Estimated by a model fitted to DFT

α-Al<sub>2</sub>O<sub>3</sub>, Li<sub>Al</sub>–Ta<sub>Al</sub> center / ML-estimated HSE06 hybrid DFT / complex binding energy (positive means attraction) for Li<sub>Al</sub><sup>-2</sup> + Ta<sub>Al</sub><sup>+2</sup> → (Li<sub>Al</sub>–Ta<sub>Al</sub>)<sup>0</sup> 2.19 eV